Estimates only: a machine-learned model predicted what each named method would give, and no value below is a calculation or measurement. Some random noise has been added.

The ML-estimated HSE06 functional places the interstitial trapping energy (energy before capture minus energy after, neutral charge states throughout) for Co at an interstitial site trapped by a vacancy with one C on neighbouring lattice sites in diamond cubic elemental silicon (#227) at 4.2 eV.
Q: What is the ML-estimated HSE06 total association energy (energy released when the vacancy and all dopants come together, all species neutral) for a vacancy with two Bi and one Ge on neighbouring lattice sites in Si-I? A: about 4.7 eV.
Estimated association energy for neutral defects (energy cost of separating the pair) for the Cr(i)–Ag(i) center in diamond cubic silicon (ML-estimated HSE06): 0.80 eV.
With the ML-estimated HSE06 functional, the pair binding energy (neutral pair from neutral constituents, positive = bound) for Li on Ge's site next to Ni on Si's site in zinc-blende SiGe (F-43m, an ordered alloy) works out to 1.6 eV.
The ML-estimated HSE06 data give the binding energy (positive if they attract) (between neutral defects) for Cl on Si's site next to Sn on Si's site in diamond cubic Si (Fd-3m) as 1.0 eV.
The ML-estimated HSE06 functional places the stepwise interstitial binding energy for a single Zn interstitial added to a vacancy decorated with two Ga on adjacent substitutional sites in α-germanium (remark: all defects neutral) at 3.6 eV.
System: Cd on Ge's site next to Sn on Ge's site in zinc-blende SiGe (F-43m, an ordered alloy); functional: ML-estimated HSE06; binding energy for neutral defects (energy released on pairing): 0.4 eV.
The predicted incremental binding energy (separate cluster and interstitial minus the combined complex, all neutral) for a single Fe interstitial held at a dopant-vacancy complex of composition GeV in diamond cubic Si (Fd-3m), using ML-estimated HSE06, is about 4.02 eV.
For reference, the ML-estimated HSE06 association energy (positive = bound) for neutral defects for the B-Ni pair (B_{Si}–Ni_{i}) in Si-I is 1.1 eV.
We report the ML-estimated HSE06 cumulative binding energy for a vacancy with one Sb and three Be on neighbouring lattice sites in α-germanium (remark: all defects neutral) as about 3.66 eV.
For W on Ge's site next to interstitial vanadium in zinc-blende SiGe (F-43m, an ordered alloy), the ML-estimated HSE06 binding energy (positive if they attract) (between neutral defects) is about 2.5 eV.
ML-estimated HSE06 | a cluster of one S and three Se substituted next to a vacancy in diamond cubic silicon | total binding energy (energy released on assembling the neutral cluster from isolated neutral defects) | 10.6 eV
